Surrogate-model predictions (not first-principles results)

ML-DFT-r2SCAN gives Zr2Co7NiBPt2 (space group I4/mmm, No. 139) a volume-specific absorption cross-section σ$_{abs}$/V of a small sphere in H₂O (700–1350 nm) of 3.97 μm²/μm³.

ML-r²SCAN with HSE06's shift gives glassy Y$_{0.65}$Zn$_{0.21}$Ti$_{0.14}$O$_{x}$ (remark: a learned potential made the glass; this method failed a lab check) a real part of the refractive index at 633 nm of 2.045.

ML-r²SCAN+U+rVV10 shifted to the HSE06 gap predicts that RbCoIrF6 (space group C2) has an absorption coefficient at 589 nm from direct transitions of 0.0 per μm.

ML-r²SCAN+rVV10 predicts that the cubic CuI(110)/cubic ZnAl$_{2}$O$_{4}$(110) interface has a potential step due to the interface dipole of -0.05 eV.

ML-DFT-HSE06 predicts that Ca$_{2}$YWO$_{6}$ (space group #14) has an index of refraction (n) of 2.07.

ML-r²SCAN+rVV10 gives C10H18Co2N4O10 (space group P-1) a linear pressure coefficient of E$_{g}$ of -29 meV/GPa.

ML-DFT-r2SCAN predicts that Cs2PtF4 (space group Cmce) has an estimated direct band gap of 2.51 eV.

ML-r²SCAN shifted to the HSE06 gap predicts that Ca$_{2}$Cs$_{2}$HfS$_{5}$ (space group #12) has an optical absorption edge at 10 μm⁻¹ (direct transitions only) of 3.60 eV.